Estimated by a model fitted to DFT

* Ca2Ge(001)/LaN(100): surrogate r²SCAN+rVV10 W_sep 0.84 J/m^2